Output of a DFT surrogate for real and hypothetical materials (not calculations)

According to ML-r2SCAN+rVV10, glassy Hf–Sc–B–O (22.7 at.% Hf, 7.8 at.% Sc, 5 at.% B and 64.5 at.% O) (remark: a learned potential made the glass) has a mass density ρm of 7.6 g/cc.
According to ML-r2SCAN meta-GGA, a dilute W solute in tetragonal silver (Ag) in I4/mmm, #139 has an enthalpy of solution from the pure element of 3.4 eV.